Properties predicted by machine learning.

At the ML-r2SCAN+rVV10 level, Sr4N2F in R-3m shows a lowest unscreened intraband plasma energy over electric-field directions of 0.43 eV. According to ML-r²SCAN, yttrium rhodium palladium germanide (Y2Rh3PdGe4) in P-4m2 has a lowest unscreened intraband plasma energy over electric-field directions of 2.45 eV. At the ML-r²SCAN level, ZnIn2Ga9 intermetallic in P4/mmm shows a lowest unscreened intraband plasma energy over electric-field directions of 7.85 eV. According to ML-r²SCAN, Ca3In3Al in C2/m has a lowest unscreened intraband plasma energy over electric-field directions of 1.89 eV. According to ML-r²SCAN, nickel sulfide (NiS) in P63/m has a lowest unscreened intraband plasma energy over electric-field directions of 2.44 eV. At the ML-r²SCAN level, Au3PdSn6La2Ca2 in C2/m shows a lowest unscreened intraband plasma energy over electric-field directions of 2.33 eV. According to ML-r²SCAN, BaSrCr4Pt6 intermetallic in P6/mmm has a lowest unscreened intraband plasma energy over electric-field directions of 2.27 eV. At the ML-r²SCAN level, Y4Mg2Ge3Pt3 in P-6m2 shows a lowest unscreened intraband plasma energy over electric-field directions of 2.31 eV. At the ML-r²SCAN level, Ca2Co5Ga4 intermetallic in Fmmm shows a lowest unscreened intraband plasma energy over electric-field directions of 2.17 eV. At the ML-r²SCAN level, Zr2TaInC2 in P63/mmc shows a lowest unscreened intraband plasma energy over electric-field directions of 2.76 eV. According to ML-r²SCAN, rhodium nickel phosphide (RhNiP) in P63/mmc has a lowest unscreened intraband plasma energy over electric-field directions of 3.58 eV. At the ML-r²SCAN level, rhodium zinc antimonide (Rh5ZnSb) in P4/mmm shows a lowest unscreened intraband plasma energy over electric-field directions of 4.36 eV. At the ML-r²SCAN level, ScAu3 in I4/mmm shows a lowest unscreened intraband plasma energy over electric-field directions of 4.75 eV. According to ML-r²SCAN, CaNiAl6 intermetallic in P4/mmm has a lowest unscreened intraband plasma energy over electric-field directions of 4.71 eV. At the ML-r²SCAN level, FeRh3Ir4 in C2/m shows a lowest unscreened intraband plasma energy over electric-field directions of 3.99 eV. According to ML-r²SCAN, Sc3In2Al intermetallic in P4/mmm has a lowest unscreened intraband plasma energy over electric-field directions of 2.82 eV. At the ML-r²SCAN level, SmNiAs2 in Pnma shows a lowest unscreened intraband plasma energy over electric-field directions of 2.00 eV. According to ML-r²SCAN, strontium calcium zinc germanide (SrCaZnGe) in F-43m has a lowest unscreened intraband plasma energy over electric-field directions of 1.27 eV. At the ML-r²SCAN level, LaAgGa2Pt intermetallic in Imm2 shows a lowest unscreened intraband plasma energy over electric-field directions of 4.21 eV. According to ML-r²SCAN, bismuth gallium oxide (Bi2Ga2O) in P4/mmm has a lowest unscreened intraband plasma energy over electric-field directions of 2.69 eV. According to ML-r²SCAN, Mg2ZrTi2Cd5 intermetallic in Pm has a lowest unscreened intraband plasma energy over electric-field directions of 2.14 eV. According to ML-r²SCAN, titanium iridium boride (TiIr3B4) in P63/m has a lowest unscreened intraband plasma energy over electric-field directions of 2.25 eV. According to ML-r²SCAN, zirconium rhodium silicide (Zr2Rh5Si) in Pbam has a lowest unscreened intraband plasma energy over electric-field directions of 2.28 eV. According to ML-r²SCAN, Au2W3Te in C2/m has a lowest unscreened intraband plasma energy over electric-field directions of 1.41 eV. According to ML-r²SCAN, ZrTa2Mo8Al in P6/mmm has a lowest unscreened intraband plasma energy over electric-field directions of 3.62 eV. According to ML-r²SCAN, zirconium tantalum niobium silicide (ZrTa6Nb7Si2) in P4/mmm has a lowest unscreened intraband plasma energy over electric-field directions of 3.54 eV. According to ML-r²SCAN, La19Y3Mg2Ir3 in Cm has a lowest unscreened intraband plasma energy over electric-field directions of 1.46 eV. According to ML-r²SCAN, NbMo14Cr intermetallic in P4/mmm has a lowest unscreened intraband plasma energy over electric-field directions of 6.68 eV. According to ML-r²SCAN, Y2NiPt3Ga2 intermetallic in P3m1 has a lowest unscreened intraband plasma energy over electric-field directions of 3.69 eV. At the ML-r²SCAN level, Bi10Ge6Ag in P-31m shows a lowest unscreened intraband plasma energy over electric-field directions of 2.81 eV. At the ML-r²SCAN level, Pt28Ni8Ga2Mg7La in R3m shows a lowest unscreened intraband plasma energy over electric-field directions of 2.42 eV. At the ML-r²SCAN level, Ca2PdGaAl6 intermetallic in R-3m shows a lowest unscreened intraband plasma energy over electric-field directions of 3.09 eV.